{"formula": "amorphous Ti90Hf10 oxide", "xc": "ML-r²SCAN+rVV10", "remark": "a learned potential made the glass", "Young modulus [GPa]": 128}
{"formula": "CaZnF4 (101) contacted by yttrium monosilicide (010), coincidence cell 2", "xc": "ML-r²SCAN+rVV10 with HSE06 band edges", "remark": "this method failed a lab check", "Schottky barrier to the conduction band [eV]": 0.9}
{"formula": "glassy SiAlOxNy (Si:Al = 66:34, O:N = 75:25)", "xc": "ML-r²SCAN+rVV10", "remark": "a learned potential made the glass", "material density [g cm⁻³]": 2.7}
{"formula": "NiPd2Pt2", "sg": "R-3m, #166", "xc": "ML-DFT-r2SCAN", "ΔEf [eV per atom]": -0.1}
{"formula": "gallium arsenide/Al0.625Ga0.375As0.5625P0.4375 heterojunction, (110) orientation, at the in-plane lattice constant of GaAs", "xc": "ML-HSE06 with spin–orbit coupling", "remark": "this method failed a lab check", "valence-band edge of GaAs above that of Al0.625Ga0.375As0.5625P0.4375 [eV]": 0.5}
{"formula": "La2OPdSe", "sg": "P4/mmm, #123", "xc": "ML-DFT-r2SCAN", "plasma frequency ωp [eV]": 2.4}
{"formula": "InGaAs (75% In)/In0.5625Ga0.4375As0.3125P0.6875 heterojunction, (001) orientation, at the in-plane lattice constant of In0.5Al0.5As", "xc": "ML-HSE06 with spin–orbit coupling", "remark": "this method failed a lab check", "valence-band edge of In0.75Ga0.25As above that of In0.5625Ga0.4375As0.3125P0.6875 [eV]": 0.3}
{"formula": "a-SiO2/a-HfO2 heterostructure with a ternary oxide interlayer of 75 cation% Ac and 25 cation% In", "xc": "ML-DFT-r2SCAN", "remark": "a learned potential made the glass; this method failed a lab check; the HfO2 is largely crystalline", "shift in threshold voltage [V]": -0.55}
{"formula": "Mo", "sg": "Im-3m, #229", "case": "dilute Ca impurity", "xc": "ML-DFT-r2SCAN", "ΔH_sol (elemental solute reference) [eV]": 2.9}
{"formula": "Hf7WN8 (100)", "sg": "Fm-3m, #225", "xc": "an ML model of the study of adsorption in HSE06+D4 (starting from r²SCAN's structures)", "ΔE_H* (HSE06+D4) [eV]": -1.1}
{"formula": "AlNC2I4", "sg": "Pnma, #62", "xc": "ML-r²SCAN+rVV10", "effective mass of electrons [m_e]": 4}
{"formula": "rhodium (001)/lithium metasilicate (100) interface", "xc": "ML-r²SCAN+rVV10", "remark": "this method failed a lab check", "ideal work of separation (W_sep) [J m⁻²]": 0.8}
{"formula": "Os(0001) on LiAlO2(100) (γ-LiAlO2 structure)", "xc": "ML-r²SCAN+rVV10", "remark": "this method failed a lab check", "ideal work of separation (W_sep) [J m⁻²]": 0.7}
{"formula": "nickel disilicide (111)/WSSe monolayer (Se side down)", "xc": "ML-r²SCAN+rVV10 with HSE06 band edges", "remark": "this method failed a lab check", "Schottky barrier to the conduction band [eV]": 1.1}
{"formula": "RbHg2F8", "sg": "P-1, #2", "xc": "ML-DFT-r2SCAN", "remark": "without LO-TO splitting", "highest optical phonon frequency at Γ [cm^-1]": 558}
{"formula": "antiperovskite Gd3AlC", "xc": "ML-DFT-r2SCAN", "bulk elastic modulus [GPa]": 74}
{"formula": "Mg31NbN48", "sg": "Cm, #8", "xc": "ML-DFT-r2SCAN", "bulk elastic modulus [GPa]": 120}
{"formula": "BaSnP2", "sg": "I-42d, #122", "xc": "ML-DFT-r2SCAN", "high-frequency dielectric constant ε∞": 9}
{"formula": "SnV2O3", "sg": "R-3m", "case": "(0001) surface", "xc": "ML-DFT-r2SCAN", "work function [eV]": 4.2}
{"formula": "Ba3SHf2O9", "sg": "P-3m1, #164", "xc": "ML-DFT-HSE06", "estimated band-gap energy [eV]": 4.2}
{"formula": "bismuth scandate/Ba0.5Sr0.5TiO3 heterojunction, (001) orientation, at the in-plane lattice constant of Ba0.5Sr0.5TiO3", "xc": "an ML model of a dielectric-dependent hybrid with spin–orbit coupling", "remark": "this method failed a lab check", "conduction-band edge of Ba0.5Sr0.5TiO3 above that of BiScO3 [eV]": -0.9}
{"formula": "Co5Nb5V2", "sg": "C2/m, #12", "xc": "ML-DFT-r2SCAN", "ΔEf [eV per atom]": 0.0}
{"formula": "Tl2Pb2S3 (100)", "sg": "C2/m, #12", "xc": "ML-DFT-r2SCAN", "E_vac − E_VBM [eV]": 4.2}
{"formula": "MgAg4Sb2", "sg": "R-3m, #166", "xc": "ML-DFT-r2SCAN", "ΔEf [eV per atom]": -0.1}
{"formula": "KNbF6", "sg": "R-3, #148", "case": "K_i", "xc": "ML-r²SCAN with HSE06 band edges", "remark": "further charges may be stable", "(0/1+) charge transition level above the VBM [eV]": 6.5}
{"formula": "Rb3ScAs2", "sg": "Ibam, #72", "xc": "ML-r²SCAN+rVV10", "effective mass of electrons [m_e]": 0.3}
{"formula": "TiNbN2", "sg": "C2/m, #12", "xc": "ML-r²SCAN, quasi-harmonic to first order", "mean linear thermal expansion coefficient at 300 K from r2SCAN [×10⁻⁶ K⁻¹]": 7}
{"formula": "Li2FeH2F8", "sg": "C2/m, #12", "xc": "ML-r²SCAN+U", "ΔEf [eV per atom]": -2.3}
{"formula": "Ca4ZnSb3", "sg": "Cc", "xc": "ML-r²SCAN+rVV10", "ΔEf [eV per atom]": -1.0}
{"formula": "Sr4IrO6", "sg": "R-3c, #167", "xc": "ML-PBEsol+U", "remark": "without LO-TO splitting", "highest optical phonon frequency at Γ [cm^-1]": 571}
{"formula": "Li2CuFeO4", "sg": "P2/m, #10", "xc": "ML-DFT-r2SCAN", "orientation-averaged linear expansion coefficient α(300 K) [×10⁻⁶ K⁻¹]": 16}
{"formula": "Co3Mo on amorphous HfO2 with 4.5 O/nm² between them", "xc": "ML-DFT-r2SCAN", "remark": "a learned potential made the glass", "unrelaxed work of adhesion [J m⁻²]": 2.8}